Formula; Symmetry; System; Method; Formation energy E_f [eV]
Zr24TeO47; P1, #1; neutral O vacancy (V_O), at the O-rich extreme; ML-r2SCAN; 5.07
barium niobium oxide BaNbO3; Pm-3m, #221; neutral O vacancy (V_O), at the O-rich extreme; ML-r2SCAN; 6.89
Ca4HfP2Se3; P-1, #2; neutral P vacancy (V_P), at the P-rich extreme; ML-r2SCAN+rVV10; 3.23
zirconium monoxide (ZrO); P6_3/mmc, #194; neutral O vacancy (V_O), at the O-rich extreme; ML-r2SCAN; 5.95
tantalum diselenide (TaSe2); P6_3/mmc, #194; neutral Ta vacancy (V_Ta), at the Ta-rich extreme; ML-r2SCAN+rVV10; 4.80
Sb5Se4; C2/m, #12; neutral Se vacancy (V_Se), at the Se-rich extreme; ML-r2SCAN; 0.88
NaAu2Sb2; C2/m; neutral Au vacancy, Au-rich; ML-r2SCAN; 0.48
AgCuZnSiS4; I-4, #82; neutral Ag vacancy (V_Ag), at the Ag-rich extreme; ML-r2SCAN+rVV10; 0.56
tungsten nickel oxide WNiO4; Cmmm, #65; neutral O vacancy (V_O), at the O-rich extreme; ML-r2SCAN+U; 4.82
gadolinium zirconium tungsten oxide GdZr6WO16; I422, #97; neutral Gd vacancy (V_Gd), at the Gd-rich extreme; ML-r2SCAN; 6.25
Zn3Se2S; C2, #5; neutral Zn vacancy (V_Zn), at the Zn-rich extreme; ML-r2SCAN+rVV10; 3.80
Y3Ag3Zn8 intermetallic; Immm, #71; neutral Ag vacancy (V_Ag), at the Ag-rich extreme; ML-r2SCAN; 1.09
TiScC; R3m; neutral C vacancy, C-rich; ML-r2SCAN; 2.46
strontium magnesium cadmium phosphide SrMgCdP2; P2_1/m, #11; neutral P vacancy (V_P), at the P-rich extreme; ML-r2SCAN+rVV10; 3.11
cobalt nickel silicide Co3NiSi4; R3, #146; neutral Ni vacancy (V_Ni), at the Ni-rich extreme; ML-r2SCAN; 1.36
Y3Se2In9; P-6m2, #187; neutral In vacancy (V_In), at the In-rich extreme; ML-r2SCAN+rVV10; -0.04